Surrogate-model predictions

At the ML-estimated r2SCAN+rVV10 level, Pm-3m ScRh3(110) on R-3c LaAlO3(11-20) (remark: this method failed a lab check: work of separation) shows a work of separation of 1.87 J/m².
At the ML-estimated r2SCAN+rVV10 level, PtGe₂(101) on a Li(100) substrate shows a work of separation of 2.18 J/m².
According to ML-estimated r2SCAN+rVV10, I4/mmm TaNi2(110) on P4/mbm Nb3B2(100) has a work of separation of 4.96 J/m².
According to ML-estimated r2SCAN+rVV10, LaRh₂(111) on a LaZn₅(0001) substrate has a work of separation of 2.96 J/m².